Compound & Space group & Case & Functional & Remark & Result \\
\hline
AcAs & P63/mmc & Sn on Ac's site & ML-r2SCAN+rVV10 with HSE06 band edges & further charges may be stable & (1+/0) defect level above the top of the valence band 0.29 eV \\
Pu2AgLi3Se6 & No. 12 & - & ML-r²SCAN & - & E_f -1.38 eV per atom \\
Sn2Sc4TeS & No. 131 & - & ML-r2SCAN+rVV10 & - & average linear thermal expansivity at T = 300 K 11.6 ppm/K \\
CrLaF7 & No. 14 & - & ML-r2SCAN+U and HSE06 & - & total (electronic + ionic) dielectric constant 9.2 \\